Compound & Theory & Unrelaxed interfacial cleavage energy [J m⁻²] \\
\hline
monolayer WS2 on HfTe2 & ML-r2SCAN+rVV10 & 0.26 \\
ML InSe/Cr(100) interface & ML-r2SCAN+rVV10 & 5.02 \\
monolayer MoSi2N4 on Ta(100) & ML-r2SCAN+rVV10 & 0.86 \\
ML PtS2/VTe2 interface & ML-r2SCAN+rVV10 & 0.29 \\
ML GeS/TaN(100) interface & ML-r2SCAN+rVV10 & 2.70 \\
monolayer PtS2 on ZrSiTe & ML-r2SCAN+rVV10 & 0.27 \\
ML PtS2/Zn(0001) interface & ML-r2SCAN+rVV10 & 0.58 \\
ML WSSe (S side down)/Zn(0001) interface & ML-r2SCAN+rVV10 & 0.45 \\
ML WSi2N4/Sn(101) interface & ML-r2SCAN+rVV10 & 0.29 \\
ML h-BN/CoSi2(110) interface & ML-r2SCAN+rVV10 & 0.32 \\
ML WSi2N4/HfN(100) interface & ML-r2SCAN+rVV10 & 0.70 \\
ML MoTe2/NbN(100) interface & ML-r2SCAN+rVV10 & 1.15 \\
ML Bi2Te3/Au(111) interface & ML-r2SCAN+rVV10 & 0.75 \\
monolayer α-In2Se3 (octahedral In down) on Td-WTe2 & ML-r2SCAN+rVV10 & 0.27 \\
ML BiOI/Y(0001) interface & ML-r2SCAN+rVV10 & 1.30 \\
ML MoTe2/Ti2CCl2 interface & ML-r2SCAN+rVV10 & 0.27 \\
ML PtSe2/TiTe2 interface & ML-r2SCAN+rVV10 & 0.28 \\
ML WSSe (Se side down)/Ir(100) interface & ML-r2SCAN+rVV10 & 1.41 \\
ML MoSSe (Se side down)/As(0001) interface & ML-r2SCAN+rVV10 & 0.26 \\
ML PdS2/Ti3C2Cl2 interface & ML-r2SCAN+rVV10 & 0.25 \\
ML arsenene/VTe2 interface & ML-r2SCAN+rVV10 & 0.26 \\
monolayer Bi2Te3 on PtTe2 & ML-r2SCAN+rVV10 & 0.28 \\
ML MoTe2/Hf(0001) interface & ML-r2SCAN+rVV10 & 1.57 \\
ML WSSe (Se side down)/TiS2 interface & ML-r2SCAN+rVV10 & 0.30 \\